R-3m KErTe2(10-11) on Pmn21 Cu2CdSiSe4(110) | ML-r2SCAN+rVV10 with HSE06 band edges (remark: 4f levels left out) | valence offset (film less substrate) 0.35 eV
Ba2PN3 (Cmcm), (130) surface, from the bulk band edges | ML-HSE | ionization energy 2.58 eV
NiP/3C-SiC(110) | ML-r2SCAN with HSE06 band edges (remark: this method failed a lab check) | electron barrier 0.52 eV
WPd3Pt2 (P2_1/m, No. 11) | ML-r²SCAN | shear modulus 90 GPa